Estimates from a network trained on simulations for possibly hypothetical materials (not first-principles results):

crystal	functional	valence band step from the substrate to the film [eV]
cubic ScAuSn (100) on a monoclinic ZrO2 (11-1) substrate	ML-r2SCAN+rVV10 with HSE06 band edges	4.41